Estimates for ideal, clean interfaces

- NbRu (101)/TiSe (10-10) interface: ML-predicted r2SCAN+rVV10 work per unit area to separate the interface into two free surfaces 2.53 J m-2
- Pd (111)/Rb₂TeCl₆ (111) interface: ML-predicted r2SCAN+rVV10 (remark: this method failed a lab check: work of separation) work per unit area to separate the interface into two free surfaces 0.55 J m-2